| compound | theory | n-SBH [eV] |
|---|---|---|
| Y(0001) on top of MgWO4(−111) | ML-r2SCAN+rVV10 with HSE06 band edges | 0.60 |
| Co(0001) on top of BaO(110) | ML-r2SCAN+rVV10 with HSE06 band edges | 0.49 |
| CoAl(110) on top of HfSiO4(101) | ML-r2SCAN+rVV10 with HSE06 band edges | 3.48 |
| TiN(001) on top of MgWO4(010) | ML-r2SCAN+rVV10 with HSE06 band edges | 0.25 |
| Y(0001) on top of ZnAl2O4(001) | ML-r2SCAN+rVV10 with HSE06 band edges | 1.33 |
| Mg(0001) on top of Ta2O5(110) | ML-r2SCAN+rVV10 with HSE06 band edges | 0.72 |
| Ti(0001) on top of ZnTiO3(0001) | ML-r2SCAN+rVV10 with HSE06 band edges | 0.71 |
| Pb(001) on top of MgSiN2(100) | ML-r2SCAN+rVV10 with HSE06 band edges | 3.28 |
| Ce(001) on top of CaO(110) | ML-r2SCAN+rVV10 with HSE06 band edges | 1.09 |
| Sn(100) on Ta2O5(110) (B-type pentoxide structure) | ML-r2SCAN+rVV10 with HSE06 band edges | 1.68 |
| W(110) on SiC(10−10) (4H structure) | ML-r2SCAN+rVV10 with HSE06 band edges | 1.54 |
| Li(110) on top of MoO3(100) | ML-r2SCAN+rVV10 with HSE06 band edges | 0.36 |
| Cr(110) on CaWO4(112) (scheelite structure) | ML-r2SCAN+rVV10 with HSE06 band edges | 1.05 |
| CuPd(110) on top of Li2O(110) | ML-r2SCAN+rVV10 with HSE06 band edges | 3.97 |
| Rh(111) on top of CeO2(110) | ML-r2SCAN+rVV10 with HSE06 band edges | 1.01 |
| Tl(0001) on top of Al-terminated LiAlO2(101) | ML-r2SCAN+rVV10 with HSE06 band edges | 2.82 |
| Zn(0001) on top of AlF3(10−10) | ML-r2SCAN+rVV10 with HSE06 band edges | 1.89 |
| Pd(001) on top of ThO2(111) | ML-r2SCAN+rVV10 with HSE06 band edges | 3.06 |
| Ta(110) on top of CaWO4(001) | ML-r2SCAN+rVV10 with HSE06 band edges | 1.18 |
| Pt(111) on top of BaO(001) | ML-r2SCAN+rVV10 with HSE06 band edges | 2.10 |
| CuAu(101) on top of Ta2O5(100) | ML-r2SCAN+rVV10 with HSE06 band edges | 0.65 |
| Cu3Au(111) on CaF2(111) (fluorite structure) | ML-r2SCAN+rVV10 with HSE06 band edges | 4.10 |
| Pb(111) on top of LiYF4(112) | ML-r2SCAN+rVV10 with HSE06 band edges | 3.74 |
| Ni(111) on top of corundum-type Ga2O3(0001) | ML-r2SCAN+rVV10 with HSE06 band edges | 1.94 |